These calculated values have been blurred a little, so none is exact

Calculations on C on interstitial sites in fcc Ir with approximate r2SCAN yield a kinetic barrier to long-range diffusion (in all three dimensions) of 1.85 eV.
Calculations on the interstitial He atom in charge state 0 in zinc-blende AlAs with approximate r2SCAN yield an activation energy for migration (in all three dimensions) of 0.82 eV.
Calculations on the N-on-O substitution and Sn occupying one Si site on neighbouring sites in low quartz (SiO2) with approximate HSE06 yield a thermodynamic 0/-1 level above the valence band of 3.98 eV.
Calculations on Al occupying one Ge site and the N-on-O substitution side by side in quartz-type GeO2 with approximate HSE06 yield a binding energy, neutral complex from neutral partners of 1.15 eV.